According to ML-r²SCAN, LaAu₃Sc₄O₁₂ (space group Im3̄) (temp. 300 K) has a 90% thermal conductivity accumulation frequency of 174 cm-1.
At the ML-r²SCAN level, Ni₅Ga₂Bi₂ (space group Cmce) shows a DOS at the Fermi level of 0.515 per eV per atom.